Machine-learning estimates, not calculations

Within surrogate r²SCAN+rVV10, trigonal CaCd2Sb2(0001) deposited on tetragonal Cu2ZnGeSe4(001) is found to have a separation work of 0.63 J/m².
Within surrogate r²SCAN+rVV10, Pm-3n V3Si(100) on P63/mmc Tc(10-10) is found to have a separation work of 4.99 J/m².
Within surrogate r²SCAN+rVV10, cubic YIr2(110) deposited on cubic Ir(110) is found to have a separation work of 5.87 J/m².
orthorhombic Cu2GeTe3(010) deposited on cubic Pt(110) was studied in surrogate r²SCAN+rVV10, where its separation work equals 2.51 J/m².
rhombohedral Bi(01-12) deposited on cubic Pt(111) was studied in surrogate r²SCAN+rVV10, where its separation work equals 2.61 J/m².
Within surrogate r²SCAN+rVV10, hexagonal Hf5Al3N(10-11) deposited on orthorhombic Nb3B4(101) is found to have a separation work of 4.46 J/m².
P63/mmc NbSe2(0001) on Fm-3m KCl(100) was studied in surrogate r²SCAN+rVV10 (remark: this method failed a lab check: work of separation), where its separation work equals 0.26 J/m².
Within surrogate r²SCAN+rVV10, cubic TbMg(100) deposited on orthorhombic Cu3Al(001) is found to have a separation work of 2.72 J/m².
cubic PdCu3(100) deposited on cubic LaMg3(110) was studied in surrogate r²SCAN+rVV10, where its separation work equals 2.98 J/m².
Within surrogate r²SCAN+rVV10, tetragonal NbGa3(001) deposited on cubic La2Sn2O7(100) (remark: this method failed a lab check: work of separation) is found to have a separation work of 1.43 J/m².
Within surrogate r²SCAN+rVV10, cubic LiBr(110) deposited on orthorhombic AlGaN2(100) [wurtzite (11-20)] is found to have a separation work of 0.76 J/m².
tetragonal Ir3Si(101) deposited on hexagonal ZrB2(11-20) was studied in surrogate r²SCAN+rVV10, where its separation work equals 4.96 J/m².
Within surrogate r²SCAN+rVV10, monoclinic Pt3Si(110) deposited on trigonal Ta2N(10-10) is found to have a separation work of 4.14 J/m².
Fm-3m SrF2(110) on Ama2 Sr2SnS4(010) was studied in surrogate r²SCAN+rVV10, where its separation work equals 0.74 J/m².
Within surrogate r²SCAN+rVV10, Pm-3n Mo3Ga(111) on Pnma PtSi(100) is found to have a separation work of 4.54 J/m².
Within surrogate r²SCAN+rVV10, tetragonal BaNb7O9(001) deposited on tetragonal PbTiO3(210) (remark: this method failed a lab check: work of separation) is found to have a separation work of 1.6 J/m².
cubic ZnS(100) deposited on orthorhombic YScO3(100) was studied in surrogate r²SCAN+rVV10, where its separation work equals 0.97 J/m².
Within surrogate r²SCAN+rVV10, monoclinic TiO(20-1) deposited on orthorhombic LaAsTe(101) (remark: this method failed a lab check: work of separation) is found to have a separation work of 1.37 J/m².
hexagonal Nb3Te4(10-10) deposited on rhombohedral Bi3Se4(0001) was studied in surrogate r²SCAN+rVV10, where its separation work equals 1.12 J/m².
Within surrogate r²SCAN+rVV10, cubic LaPd3(100) deposited on tetragonal FePt(001) is found to have a separation work of 4.07 J/m².
hexagonal Ru(10-11) deposited on hexagonal ZrTe(10-10) was studied in surrogate r²SCAN+rVV10, where its separation work equals 2.06 J/m².
Within surrogate r²SCAN+rVV10, TiO2(101) (I41/amd) deposited on orthorhombic CaNb2O4(010) is found to have a separation work of 1.43 J/m².
Within surrogate r²SCAN+rVV10, tetragonal V3B2(201) deposited on cubic ZrRh3(100) is found to have a separation work of 5.39 J/m².
cubic SrS(100) deposited on tetragonal NdSF(001) was studied in surrogate r²SCAN+rVV10, where its separation work equals 0.43 J/m².
Fd-3m C(100) on Cmc21 Rb2S3(010) was studied in surrogate r²SCAN+rVV10, where its separation work equals 2.77 J/m².
monoclinic Hf2Te(001) deposited on trigonal CaCd2As2(0001) was studied in surrogate r²SCAN+rVV10 (remark: this method failed a lab check: work of separation), where its separation work equals 0.74 J/m².
Within surrogate r²SCAN+rVV10, cubic YZn(100) deposited on rhombohedral NaInS2(10-11) (remark: this method failed a lab check: work of separation) is found to have a separation work of 2.62 J/m².
Within surrogate r²SCAN+rVV10, hexagonal FeSn(0001) deposited on hexagonal Na3Sb(10-10) (remark: this method failed a lab check: work of separation) is found to have a separation work of 0.72 J/m².
Within surrogate r²SCAN+rVV10, hexagonal TaSi2(10-11) deposited on cubic HoTl(100) is found to have a separation work of 3.25 J/m².
Within surrogate r²SCAN+rVV10, W(111) (Im-3m) deposited on tetragonal La2BiO2(101) is found to have a separation work of 2.52 J/m².
cubic ScPt3(100) deposited on cubic ZrN(100) was studied in surrogate r²SCAN+rVV10, where its separation work equals 3.21 J/m².
Within surrogate r²SCAN+rVV10, F-43m BN(100) on R-3c Ga2O3(01-12) is found to have a separation work of 4.35 J/m².